Values estimated by a neural network for known or invented materials.

Br6 K1 Na2 Pu1 (space group R3) was studied in ML-r2SCAN+rVV10, where its hole mass equals 37 m_e. Cr1 F5 Sn1 (space group C2/c) was studied in ML-r2SCAN+U, where its hole mass equals 2.74 m_e. Within ML-r2SCAN+rVV10, K3 Rb1 S8 Se2 (space group C2/m) is found to have a hole mass of 1.40 m_e. K4Os2OBr10 (space group C2) was studied in ML-r2SCAN+rVV10, where its hole mass equals 3.4 m_e. Ga1 Gd8 Lu7 O24 (space group P-1) was studied in ML-r2SCAN, where its hole mass equals 4.1 m_e. Within ML-r2SCAN+rVV10, Gd1 Na2 Te4 Y1 (space group P2/m) is found to have a hole mass of 0.61 m_e. Within ML-r2SCAN+rVV10, CdGe2 (space group Pna21) is found to have a hole mass of 0.312 m_e. Within ML-r2SCAN+U, Au5 Cu1 O8 (space group P61) is found to have a hole mass of 4.2 m_e. Bi2 F8 Ni1 (space group Cm) was studied in ML-r2SCAN+U, where its hole mass equals 8.8 m_e. Within ML-r2SCAN, HgAu2F8 (space group P4/mcc) is found to have a hole mass of 3.6 m_e. Ga2Te3 (space group Cc) was studied in ML-r2SCAN, without spin-orbit coupling, averaged at 300 K, over all directions, where its mean hole mass equals 0.52 mₑ. C8H5YF3IO4 (space group P-1) was studied in ML-r2SCAN+rVV10, where its hole mass equals 7.4 m_e. Ca8PtSi2O14 (space group C2) was studied in ML-r2SCAN, where its hole mass equals 6.3 m_e. Within ML-r2SCAN, Ca4 O5 Zn1 (space group I4/m) is found to have a hole mass of 2.72 m_e. C7H6BrCl (space group Pna21) was studied in ML-r2SCAN+rVV10, where its hole mass equals 5.6 m_e. Within ML-r2SCAN, B3 H13 Na1 Rb1 Sr1 (space group Pna21) is found to have a hole mass of 5.7 m_e. As2 Se1 Y2 Zn1 (space group R-3m) was studied in ML-r2SCAN+rVV10, where its hole mass equals 0.41 m_e. Cl1 Fr1 Ga2 I4 (space group P2/m) was studied in ML-r2SCAN+rVV10, where its hole mass equals 1.42 m_e. Within ML-r2SCAN, NaAgSiF6 (space group P-31c) is found to have a hole mass of 13.3 m_e. Ni1 O4 Sr1 Zn2 (space group Pbcn) was studied in ML-r2SCAN, where its hole mass equals 2.33 m_e. Within ML-r2SCAN+U+rVV10, F6 K2 Mn1 Pb1 (space group C2) is found to have a hole mass of 7.4 m_e. Within ML-r2SCAN+U, F6 Li2 Mn1 V1 (space group P4/ncc) is found to have a hole mass of 29.4 m_e. Ga1 In1 O6 Te1 (space group P-31c) was studied in ML-r2SCAN, where its hole mass equals 6.0 m_e. Within ML-r2SCAN, Cs1 F6 Nd1 Rb2 (space group C2/m) is found to have a hole mass of 10.3 m_e. Cs2Pd(SeO3)2 (space group C2/m) was studied in ML-r2SCAN, where its hole mass equals 10.0 m_e. Within ML-r2SCAN+rVV10, Cs2GeOSeS (space group P21) is found to have a hole mass of 4.7 m_e. Cl6 Co1 Cu1 Rb1 (space group C2) was studied in ML-r2SCAN+U+rVV10, where its hole mass equals 9.8 m_e. Mg1 S2 Zn1 (space group P-4m2) was studied in ML-r2SCAN, where its hole mass equals 1.14 m_e. K8 O36 Si3 Sn4 Ti9 (space group P-1) was studied in ML-r2SCAN, where its hole mass equals 13.7 m_e. Within ML-r2SCAN+rVV10, Cs4Zr2H10BrF (space group P-1) is found to have a hole mass of 3.7 m_e. Within ML-r2SCAN+rVV10, Be1 Cd1 Cs8 P4 S16 (space group P-1) is found to have a hole mass of 7.7 m_e. Ac1 Ag4 Cl5 F5 La1 (space group P3m1) was studied in ML-r2SCAN+rVV10, where its hole mass equals 4.1 m_e.